Estimates, from a fitted model

Columns: ML-estimated relative permittivity; ML-estimated fundamental gap [eV]; ML-estimated volume per atom V₀ [Å³ per atom]; ML-estimated incompressibility [GPa]; ML-estimated polycrystalline shear modulus [GPa]
TaBa2GdO6 39 4.61 15.35 148 72
KZnFeV2O8 11 1.91 14.06 63 30.0
KScS2O8 7.5 6.00 14.12 29.6 23.3
Rb3Yb3Al3FeO12 11 3.49 15.17 86 39.4
Ca2MgGe2O7 13 5.49 13.57 90 24.2
FeMoTeO6 15 2.52 13.31 62 29.8
Pr6Mn3Zn9Cd2O26 19 2.07 12.23 149 58
TaHfAlO6 22 4.77 11.02 223 115
Mn2Nb2Cd2O9 18 2.64 12.33 147 52